Provenance: each value below was estimated by a machine-learned model emulating the named method, and none was calculated or measured. Some random noise has been added.

When a single Zn atom replacing Ge at the junction of Ru and Ge(111) (remark: an idealized interface) is treated with estimated r²SCAN, the segregation energy is about -1.1 eV.
Going by estimated r²SCAN, the interfacial segregation energy for a single Zr interstitial located at the SiGe3(001)/a-Al0.7Ca0.3O1.35 boundary (remark: an idealized interface; a learned potential made the glass) should be -6.1 eV.
The estimated r²SCAN number for the segregation energy (negative when the best interface site is more stable than a site inside the semiconductor) of Pd at an interstitial site at the junction of LuSi (CrB type) and SiGe(001) (remark: an idealized interface) is -1.22 eV.
The predicted dopant segregation energy (positive if the dopant prefers the semiconductor interior to every interface site) for an interface between Ta5B6 and Si(110) containing one Cu atom in an interstitial position (remark: an idealized interface), using estimated r²SCAN, is -1.6 eV.
Within estimated r²SCAN, the segregation energy (final minus initial energy as the dopant leaves the semiconductor interior for the best interface site) for the Ti2AlN/Si(001) heterointerface hosting Au at an interstitial site (remark: an idealized interface) comes to -2.66 eV.
Property: segregation energy (dopant energy at the best interface site minus that inside the semiconductor); system: one N atom in place of a host Si atom in the interfacial region of MgIn/Si(001) (remark: an idealized interface); estimated r²SCAN value: about -2.5 eV.
For the Mo_i defect at the junction of a-ZrO1.71N0.19 and SiGe3(001) (remark: an idealized interface; a learned potential made the glass), the estimated r²SCAN solute segregation energy (energy with the dopant at its preferred interface site less that with it in the semiconductor) is -1.7 eV.
Modelling the C_i defect at the interface of YSb on Si(001) (remark: an idealized interface) with estimated r²SCAN, one finds that the interfacial segregation energy is -2.5 eV.
Entry for the ScNi2Ga/Si(110) heterointerface hosting the N_i defect (remark: an idealized interface): estimated r²SCAN dopant segregation energy (best interface site relative to the semiconductor interior, negative if the interface is preferred) = -2.35 eV.
The estimated r²SCAN value of the segregation energy (final minus initial energy as the dopant leaves the semiconductor interior for the best interface site) for the B_Si substitutional defect at the a-Al0.6Si0.4O1.7/Si(001) interface (remark: an idealized interface; a learned potential made the glass) is about -0.4 eV.
Going by estimated r²SCAN, the bulk-to-interface segregation energy for the Mo3Si/Si(111) heterointerface hosting Ge on a host lattice site (remark: an idealized interface) should be about 0.3 eV.
For PtGe2 on Si(001) with Cr at an interstitial site at the interface (remark: an idealized interface), the interface segregation energy expected from estimated r²SCAN is about -0.85 eV.
The estimated r²SCAN segregation energy per atom (most stable interface position minus a position inside the semiconductor) for In on a host lattice site at the boundary between Si(001) and a film of a-Y0.8Al0.2O1.5 (remark: an idealized interface; a learned potential made the glass) is about 0.04 eV.
We report the estimated r²SCAN segregation energy (negative when the best interface site is more stable than a site inside the semiconductor) for the Pt interstitial where TaC meets Ge(001) (remark: an idealized interface) as -3.6 eV.
Estimated segregation energy (best interface site versus semiconductor bulk, negative values favour pile-up) for Se on a host lattice site at the Si(110) face beneath a layer of Zr3Cu4Si2 (relaxed from COD 1539121) (remark: an idealized interface) (estimated r²SCAN): -2.7 eV.
Note that the estimated r²SCAN segregation energy per atom (most stable interface position minus a position inside the semiconductor) for an extra Cu atom between lattice sites where Pd meets Si(110) (remark: an idealized interface) is -1.1 eV.
In the case of the Yb (fcc)/SiGe(110) interface with Hf at an interstitial site (remark: an idealized interface), the solute segregation energy (energy with the dopant at its preferred interface site less that with it in the semiconductor) from estimated r²SCAN is about -2.05 eV.
With estimated r²SCAN, the segregation energy for the Ca/Si(001) heterointerface hosting a single Mg atom replacing Si (remark: an idealized interface) is about -3.0 eV.
